Surrogate-model predictions

Within ML-estimated r2SCAN+rVV10, the TiSi₂(111) [Fddd]/orthorhombic CuSbS₂(001) interface (remark: this method failed a lab check: work of separation) is found to have a work of separation of 0.94 J m-2.
the tetragonal Pd₄S(001)/cubic Ge(110) interface was studied in ML-estimated r2SCAN+rVV10 (remark: this method failed a lab check: work of separation), where its work of separation equals 3.28 J m-2.
the orthorhombic HfSi₂(010)/tetragonal TiH₂(101) interface was studied in ML-estimated r2SCAN+rVV10, where its work of separation equals 2.66 J m-2.
Within ML-estimated r2SCAN+rVV10, P63/mmc Ti(10-10) on P4/mmm SrNb4O6(001) is found to have a work of separation of 2.62 J m-2.
Within ML-estimated r2SCAN+rVV10, the tetragonal Hf₃Ge(100)/WC-type ZrTe(10-10) interface is found to have a work of separation of 1.88 J m-2.
the hexagonal Ta₂GaC(0001)/hexagonal YSF(0001) interface was studied in ML-estimated r2SCAN+rVV10 (remark: this method failed a lab check: work of separation), where its work of separation equals 1.24 J m-2.
CuPd(110) deposited on GaN(11−20) (wurtzite structure) was studied in ML-estimated r2SCAN+rVV10 (remark: this method failed its lab check), where its work of separation equals 2.02 J m-2.
Pa-3 PdAs2(100) on Pm-3m CuAu3(100) was studied in ML-estimated r2SCAN+rVV10, where its work of separation equals 2.08 J m-2.
the tetragonal Ti₅Si₄(100)/cubic LaPb₃(111) interface was studied in ML-estimated r2SCAN+rVV10, where its work of separation equals 2.04 J m-2.
Within ML-estimated r2SCAN+rVV10, Ca(111) on HfC(001) (rock salt structure) (remark: this method has passed no lab check, and failed one on pairs that react) is found to have a work of separation of 1.7 J m-2.
Within ML-estimated r2SCAN+rVV10, Fm-3m ThN(100) on Pnna GeAsSe(001) (remark: this method failed a lab check: work of separation) is found to have a work of separation of 1.58 J m-2.
the body-centered cubic Na(110)/hexagonal InN(11-20) interface was studied in ML-estimated r2SCAN+rVV10 (remark: this method failed a lab check: work of separation), where its work of separation equals 1.21 J m-2.